Machine-learning estimates, not calculations

crystal & theory & remark & work of separation [J/m²] \\
\hline
Ccce AuSn4(001) on P63/mmc K3As(0001) & ML-r²SCAN+rVV10 & this method failed a lab check: work of separation & 0.93 \\
TiAl(101)/Pd(100) interface & ML-r²SCAN+rVV10 & - & 4.9 \\
HfB12(110)/rhombohedral GeTe(11-20) interface & ML-r²SCAN+rVV10 & this method failed a lab check: work of separation & 1.72 \\
AuSn(10-11)/AlB2-type YSi2(11-20) interface & ML-r²SCAN+rVV10 & - & 1.6 \\
CaWO4(001)/SrMg2As2(0001) interface & ML-r²SCAN+rVV10 & - & 0.75 \\
TiAl3(101)/GdTaO4(010) interface & ML-r²SCAN+rVV10 & this method failed a lab check: work of separation & 1.57 \\
LaCd(111)/Al5C3N(0001) interface & ML-r²SCAN+rVV10 & this method failed a lab check: work of separation & 1.21 \\
BaAg5(11-21)/triclinic HfZrO4(001) [baddeleyite (001)] interface & ML-r²SCAN+rVV10 & this method failed a lab check: work of separation & 0.96 \\
ZrSi2(021)/Hf3AlN(001) interface & ML-r²SCAN+rVV10 & - & 2.98 \\
Al(110)/hexagonal NbN(10-12) interface & ML-r²SCAN+rVV10 & - & 3.56 \\
CsF(100)/cubic ZrO2(111) interface & ML-r²SCAN+rVV10 & - & 0.63 \\
PtSe2(0001)/ZrB2(10-11) interface & ML-r²SCAN+rVV10 & - & 1.19 \\
SrHg(100)/Cs2HgO2(001) interface & ML-r²SCAN+rVV10 & this method failed a lab check: work of separation & 0.32 \\
GeSb2Te4(0001)/CaUO4(01-12) interface & ML-r²SCAN+rVV10 & - & 0.25 \\
Ir4Si5(100)/cubic ZrO2(111) interface & ML-r²SCAN+rVV10 & this method failed a lab check: work of separation & 1.56 \\
Y5Si3(10-10)/Cu(110) interface & ML-r²SCAN+rVV10 & - & 3.09 \\
Fe(110)/Na3P(0001) interface & ML-r²SCAN+rVV10 & this method failed a lab check: work of separation & 0.71 \\
K2S3(010)/trigonal GeO2(10-11) interface & ML-r²SCAN+rVV10 & - & 0.88 \\
ZrSi2(001)/Ni(111) interface & ML-r²SCAN+rVV10 & - & 3.88 \\
hexagonal Co(10-10)/MgIn2S4(100) interface & ML-r²SCAN+rVV10 & this method failed a lab check: work of separation & 1.67 \\
Cr3C2(100)/LaMg2(100) interface & ML-r²SCAN+rVV10 & - & 2.67 \\
P63/mcm Hf5Si3(10-11) on P63/mcm Sc5Ge3(10-10) & ML-r²SCAN+rVV10 & - & 2.92 \\
HgIn(10-14)/CuMnAs(100) interface & ML-r²SCAN+rVV10 & - & 1.63 \\
F-43m YNiSb(110) on P-4m2 AlGaAs2(100) [zincblende (110)] & ML-r²SCAN+rVV10 & - & 1.46 \\